Crystal; Space group; Functional; Estimated band gap [eV]
Zn3Cd2Se5; P4/nmm, No. 129; ML-r²SCAN; 1.2